* Ca7Zn15GeF48 [P-1]: ML-r²SCAN hole effective mass 11.7 m₀
* Al3OF11 [P21]: ML-HSE06 estimated band gap 4.97 eV